Estimated by a model fitted to DFT

At the surrogate HSE06 level, a substitutional nitrogen impurity at the oxygen site adjacent to a substitutional selenium impurity at the oxygen site (NO–SeO) in m-HfO2 (remark: shallow levels aren't counted) shows a transition level above valence band (+7/+5) of 0.66 eV.